Rough figures, taken from calculations and perturbed at random

[approximate HSE06] rock-salt MgO, B on Mg's site next to interstitial H (remark: at or just beyond a band edge in HSE06): 0/-2 level, VBM-referenced = 6.31 eV
[approximate HSE06] zinc-blende GaAs (space group F-43m), Ga_As-Mg_Ga pair: transition level above valence band (0/-1) = -0.08 eV
[approximate HSE06] alpha-Al2O3 (space group R-3c), Ca on Al's site next to La on Al's site (remark: the host may rearrange around Ca_Al–La_Al(+1)): transition level above valence band (+1/0) = 0.6 eV
[approximate HSE06] bixbyite Sc2O3, complex of Mg at a Sc site and an extra, interstitial H atom: position of the 0/-2 level above the VBM = 4.41 eV
[approximate HSE06] low quartz (SiO2), C_Si substitutional defect directly beside Cu at an interstitial site (remark: C_Si–Cu_i can rearrange into a lower defect): ε(+1/0) referenced to the valence band edge = 5.14 eV
[approximate HSE06] h-BN, nearest-neighbor pair of Be substituting for B and Al in place of one B atom: location of ε(0/-1) above the valence band edge = 0.89 eV
[approximate HSE06] zinc-blende SiGe (space group F-43m), substitutional P on the Ge site next to C at a site normally held by Si, an ordered alloy (remark: C_Si–P_Ge(0) can rearrange into a lower defect; C_Si–P_Ge(-1) can rearrange into a lower defect): ε(0/-1) referenced to the valence band edge = 0.69 eV
[approximate HSE06] bixbyite Y2O3, Ca on Y's site next to Zr on Y's site: transition level for -1/-2 relative to the VBM = 5.49 eV
[approximate HSE06] zinc-blende AlAs, O on As's site next to a vacancy of As (remark: the host may rearrange around O_As–v_As(+1); the host may rearrange around O_As–v_As(0); O_As–v_As can rearrange into a lower defect): location of ε(+1/0) above the valence band edge = 1.15 eV
[approximate HSE06] monoclinic ZrO2 (space group P21/c), substitutional Ga on the Zr sublattice beside F on the O site: transition level above valence band (+1/0) = 0.94 eV
[approximate HSE06] sinoite (Si2N2O), F on O's site next to interstitial H (remark: the host may rearrange around F_O–H_i(0)): thermodynamic charge transition level (0/-2) from the valence band = 5.21 eV
[approximate HSE06] monoclinic HfO2, C on O's site next to N on O's site (remark: the host may rearrange around C_O–N_O(+5); a level of C_O–N_O may be missing): energy of the +5/+3 transition above the valence band top = 2.09 eV
[approximate HSE06] 4H-SiC, Al on Si's site next to Cl on C's site: -1/-2 level, VBM-referenced = 3.17 eV
[approximate HSE06] wurtzite GaN (space group P63mc), Sc on Ga's site next to interstitial F (remark: Sc_Ga–F_i(+1) can rearrange into a lower defect; Sc_Ga–F_i can rearrange into a lower defect; the host may rearrange around Sc_Ga–F_i(+1)): thermodynamic +1/-1 level above the valence band = 0.79 eV
[approximate HSE06] diamond cubic Si (space group Fd-3m), complex of an Al atom occupying a Si site and substitutional N on the Si sublattice (remark: at or just beyond a band edge in HSE06): ε(-1/-2) above the valence band maximum = 1.14 eV
[approximate HSE06] β-Si3N4 (space group P63/m), C at a site normally held by N as a nearest neighbour of the O_i defect: E(+2/+1) − E_VBM = 0.41 eV
[approximate HSE06] hexagonal La2O3 (space group P-3m1), one Y atom in place of a host La atom directly beside a vacancy left by a missing La atom (remark: the host may rearrange around Y_La–v_La(0); the host may rearrange around Y_La–v_La(-1)): E(0/-1) − E_VBM = 0.85 eV
[approximate HSE06] zincite (ZnO), Ag atom occupying a Zn site: ε(+1/0) − E_V = 0.2 eV
[approximate HSE06] wurtzite AlN, C_N substitution next to zirconium substituting for aluminum: energy of the 0/-1 transition above the valence band top = 5.56 eV
[approximate HSE06] HfZrO4 (space group Pc), complex of a gallium atom occupying a hafnium site and a Sc_Hf substitution, an ordered alloy (remark: Ga_Hf–Sc_Hf(-4) can rearrange into a lower defect; some electrons of Ga_Hf–Sc_Hf(-4) may be the host's own; the host may rearrange around Ga_Hf–Sc_Hf(-4)): -2/-4 charge-state transition energy above the VBM = 5.54 eV
[approximate HSE06] β-Ga2O3, fluorine at an oxygen site next to zinc on the gallium site: transition level above valence band (+1/0) = 0.68 eV
[approximate HSE06] zircon-type ZrSiO4, N_O substitutional defect immediately neighbouring one Y atom in place of a host Zr atom: transition level above valence band (0/-1) = 1.92 eV
[approximate HSE06] CaF2 (space group Fm-3m), vacancy left by a missing Ca atom paired with Y occupying one Ca site at nearest-neighbour distance: thermodynamic charge transition level (0/-1) from the valence band = 1.35 eV
[approximate HSE06] wurtzite BeO (space group P63mc), one F atom in place of a host O atom adjacent to substitutional F on the O site: E(+2/0) − E_VBM = 6.64 eV
[approximate HSE06] zinc-blende GaSb (space group F-43m), nearest-neighbour pair of an interstitial H atom and an empty Sb lattice site (remark: v_Sb–H_i(-1) can rearrange into a lower defect; v_Sb–H_i can rearrange into a lower defect): ε(0/-1) referenced to the valence band edge = 0.86 eV
[approximate HSE06] rutile SnO2, N_O substitution: transition level above valence band (0/-1) = 2.56 eV
[approximate HSE06] hafnon (HfSiO4), Si_Hf-Ti_Hf complex (remark: the host may rearrange around Si_Hf–Ti_Hf(+2)): E(+2/+1) − E_VBM = 0.52 eV
[approximate HSE06] alpha-quartz GeO2 (space group P3121), F-on-O substitution immediately neighbouring the V_O defect: E(+1/-1) − E_VBM = 3.87 eV
[approximate HSE06] zinc-blende InP (space group F-43m), P substituting for In: E(+1/0) − E_VBM = 0.5 eV
[approximate HSE06] diamond-cubic Ge (space group Fd-3m), S on Ge's site next to interstitial O: +2/+1 ionization level above the VBM = 0.59 eV
[approximate HSE06] ZnTe (space group F-43m), empty Te lattice site and Cl substituting for Te side by side (remark: the host may rearrange around Cl_Te–v_Te(+1)): ε(+3/+1) above the valence band maximum = 1.23 eV
[approximate HSE06] Cu2O (space group Pn-3m), complex of Mg on the Cu site and Mg at a Cu site (remark: the host may rearrange around Mg_Cu–Mg_Cu(0)): thermodynamic +2/0 level above the valence band = 0.79 eV